# Predictions of a model fitted to DFT

- SrZr2Te5 (P21/c): ML-r²SCAN+rVV10 bulk modulus K 37.2 GPa
- NbCuZn11 (C2/m): ML-DFT (r2SCAN) bulk modulus K 118 GPa
- Na2Ca6Mn8H3Si15AsO45 (P1): ML-r²SCAN+U bulk modulus K 94 GPa
- CaAc3ScAl2Ge11 (C2): ML-DFT (r2SCAN) bulk modulus K 67 GPa
- BiAc₂Se₂ (#139): ML-DFT (r2SCAN) bulk modulus K 51.1 GPa
- AgCu₂₃Nb₈ (#123): ML-DFT (r2SCAN) bulk modulus K 166 GPa
- YLiB₄ (#65): ML-DFT (r2SCAN) bulk modulus K 142 GPa
- Pd₂In₉Zn₆V₄La₃ (#111): ML-DFT (r2SCAN) bulk modulus K 78 GPa
- Os₂W₂N (#1): ML-DFT (r2SCAN) bulk modulus K 367 GPa
- NH4BeF3 (P21/c): ML-r²SCAN+rVV10 bulk modulus K 32.4 GPa
- Cr18Ge5O33(SeH3)5(BO3) (P3): ML-r²SCAN+U+rVV10 bulk modulus K 42.5 GPa
- BeAlSbTe (R3m): ML-DFT (r2SCAN) bulk modulus K 56 GPa